Estimated by a model fitted to DFT

rutile SnO2 in P42/mnm, Cu on Sn's site next to Ge on Sn's site; ML-HSE; pairing energy for (Cu_Sn-Ge_Sn)^2- formed from Cu_Sn^2- + Ge_Sn^0 (isolated defects minus complex): 0.28 eV
zircon-type ZrSiO4 in I4_1/amd, no. 141, gallium diffusing interstitially, 1+ charge state; ML-estimated r²SCAN; migration barrier: 0.21 eV
bixbyite Y2O3, Li_i-N_i complex; surrogate HSE; pairing energy for Fermi energy at the conduction band edge (isolated defects minus complex): 0.87 eV
wurtzite AlN, Al_N-Hf_Al complex; surrogate HSE; pairing energy for neutral defects (isolated defects minus complex): 2.37 eV
α-Al2O3, B_Al-Cr_i complex; ML-HSE; pairing energy for (B_Al-Cr_i)^3+ formed from B_Al^0 + Cr_i^3+ (isolated defects minus complex): 1.33 eV
rock-salt TiC in Fm-3m, no. 225, vacancy-mediated palladium diffusion on the titanium sublattice; ML-estimated r²SCAN; migration barrier: 4.67 eV
alpha-quartz SiO2 in P3221, vacancy of O next to interstitial Li; ML-estimated HSE (remark: shallow levels aren't counted); (3+/1+) level relative to the valence band maximum: 1.69 eV
tetragonal ZrO2 in P4_2/nmc, no. 137, vacancy-mediated lutetium diffusion on the zirconium sublattice, 5- charge state; ML-r²SCAN; migration barrier: 3.18 eV
orthorhombic NiSi in Pnma, no. 62, vacancy-mediated sodium diffusion on the nickel sublattice; estimated r²SCAN; migration barrier: 2.61 eV
periclase (MgO), Nb_Mg-H_i complex; ML-HSE (remark: shallow levels aren't counted); (4+/3+) level relative to the valence band maximum: 2.13 eV
hexagonal La2O3, Zr_La-Na_i complex; estimated HSE; pairing energy for (Zr_La-Na_i)^0 formed from Zr_La^1- + Na_i^1+ (isolated defects minus complex): 0.48 eV
BN in F-43m, In on B's site next to Ti on B's site; surrogate HSE (remark: shallow levels aren't counted); (0/1-) level relative to the valence band maximum: 4.91 eV
rhombohedral LiTaO3 in R3c, no. 161, ruthenium diffusing interstitially, 4+ charge state; ML-predicted r²SCAN; migration barrier: 2.88 eV
β-Ga2O3 in C2/m, no. 12, Ba_Ga-W_Ga complex; surrogate HSE; pairing energy for Fermi level at the host's own trapped hole's level (isolated defects minus complex): -0.39 eV
Si2N2O in Cmc21, Ge on Si's site next to interstitial Cu; ML-estimated HSE; pairing energy for neutral defects (isolated defects minus complex): 1.08 eV
tetragonal SrTiO3 in I4/mcm, no. 140, phosphorus diffusing interstitially, 1- charge state; estimated HSE; migration barrier: 1.26 eV
wurtzite GaN in P63mc, La on Ga's site next to interstitial N; surrogate HSE; pairing energy for (La_Ga-N_i)^1+ formed from La_Ga^0 + N_i^1+ (isolated defects minus complex): -0.01 eV
cubic C in Fd-3m, no. 227, W_C-V_C complex; ML-HSE; pairing energy for neutral defects (isolated defects minus complex): 11.06 eV
zinc-blende SiGe in F-43m, S on Si's site next to Sn on Si's site, an ordered alloy; surrogate HSE; pairing energy for (S_Si-Sn_Si)^2+ formed from S_Si^2+ + Sn_Si^0 (isolated defects minus complex): 0.05 eV
WC-type TaN in P-6m2, no. 187, vacancy-mediated hafnium diffusion on the tantalum sublattice; ML-predicted r²SCAN; migration barrier: 4.12 eV
monoclinic HfO2, Ni_Hf-Mn_i complex; ML-HSE; pairing energy for (Ni_Hf-Mn_i)^0 formed from Ni_Hf^2- + Mn_i^2+ (isolated defects minus complex): 2.17 eV
monoclinic hafnium zirconium oxide HfZrO4 in Pc, no. 7, I_O-La_Zr complex, modeled as an ordered alloy; ML-HSE (remark: shallow levels aren't counted); (0/2-) level's depth below the conduction band minimum: 0.66 eV
zinc-blende GaSb in F-43m, no. 216, gold diffusing interstitially, 1+ charge state; surrogate r²SCAN; migration barrier: 0.36 eV
diamond-cubic Ge in Fd-3m, no. 227, vacancy-mediated iron diffusion on the germanium sublattice, 2- charge state; ML-r²SCAN; migration barrier: 1.11 eV
zinc-blende ZnS in F-43m, no. 216, P_Zn-Si_S complex; ML-estimated HSE (remark: shallow levels aren't counted); (1+/0) level relative to the valence band maximum: 1.19 eV
CuAu-type InGaAs2, Na_In-Cl_i complex, modeled as an ordered alloy; ML-HSE; pairing energy for neutral defects (isolated defects minus complex): 1.58 eV
wurtzite BeO in P6_3mc, no. 186, vacancy-mediated chlorine diffusion on the oxygen sublattice, 1+ charge state; surrogate r²SCAN; migration barrier: 4.88 eV
2H-WS2 in P6_3/mmc, no. 194, Y_W-Cu_i complex; ML-HSE; pairing energy for Fermi energy at mid-gap (isolated defects minus complex): 1.22 eV
rutile GeO2 in P42/mnm, Ni on Ge's site next to Si on O's site; ML-estimated HSE (remark: shallow levels aren't counted); (0/1-) level relative to the valence band maximum: 3.08 eV
monoclinic indium gallium zinc oxide InGaZnO4 in P2/m, no. 10, Nb_In-Ti_Zn complex, modeled as an ordered alloy; ML-estimated HSE; pairing energy for (Nb_In-Ti_Zn)^4+ formed from Nb_In^2+ + Ti_Zn^2+ (isolated defects minus complex): -0.92 eV
cuprite Cu2O in Pn-3m, no. 224, cadmium diffusing interstitially, 2+ charge state; ML-r²SCAN; migration barrier: 0.39 eV
zinc-blende ZnTe in F-43m, no. 216, germanium diffusing interstitially, 4+ charge state; ML-estimated HSE; migration barrier: 1.58 eV